These calculated values have been blurred a little, so none is exact.

The interfacial segregation energy relative to bulk Si₀.₂₅Ge₀.₇₅ obtained with approximate r²SCAN for the Ge/Si₀.₂₅Ge₀.₇₅(001) heterojunction with Cl incorporated interstitially at the interface (1.59×10¹⁴ per cm²) (remark: another sort of site lies lower; the alloy is an ordered stand-in) is 0.06 eV.
System: a pair made of a tantalum substitutional on hafnium and a sulfur substitutional on oxygen (TaHf–SO) in baddeleyite-type HfO₂ (remark: a level of S_O–Ta_Hf may be missing); functional: approximate HSE; binding energy of the complex (positive means attraction) for (S_O–Ta_Hf)⁺³ from S_O⁺² + Ta_Hf⁺¹: -1.0 eV.
Density functional theory with approximate r²SCAN puts the (−3/−2) CTL above the VBM for a vacant aluminum site (VAl) in sapphire (Al₂O₃) (remark: v_Al can rearrange into a lower defect) at 1.08 eV.
Note that the approximate r2SCAN with HSE06 band edges Schottky barrier Φp for Y5Si3 on ZnO(000-1) (remark: this method failed its lab check) is about 3.14 eV.
Here the metastable (−2/−1) CTL above the VBM for a pair made of interstitial oxygen and a silicon antisite on the nitrogen site (Oᵢ–Si_N) in β-Si₃N₄ (P6₃/m) (remark: Si_N–O_i can rearrange into a lower defect) is given by approximate r²SCAN as 5.10 eV.
Q: What is the approximate HSE highest saddle-point energy for solute jumps for the fluorine–vacancy pair moving on the oxygen sublattice in θ-Al₂O₃ (triply positive) (remark: The guest and the vacancy have formal charges of one sign, so they may repel, and be kept together only by the definition)? A: 2.15 eV.
Based on approximate r²SCAN, the band line-up shift (Si₀.₇₅Ge₀.₂₅ minus Si) for N replacing Ge or Si at the interface between Si₀.₇₅Ge₀.₂₅ and the Si(110) substrate (1.19×10¹⁴ per cm²) (remark: another sort of site lies lower; the alloy is an ordered stand-in) is estimated at 0.00 eV.
For the Schottky barrier Φn of cubic InSb(110) contacted by orthorhombic Ag₃Sn(100) (remark: this method failed a lab check: a barrier's change between two metals on one substrate), approximate r2SCAN+rVV10 with HSE06 band edges yields about 0.0 eV.
